The (0001) surface plane of rhombohedral GaF₃ (gallium fluoride) (R-3c) (from the bulk band edges) was studied in ML-DFT-HSE06, where its ionization potential equals 12.06 eV.
The (210) surface of Lu2MgZrN4 (I-4) (from the bulk band edges) was studied in ML-DFT-r2SCAN, where its ionization potential equals 3.78 eV.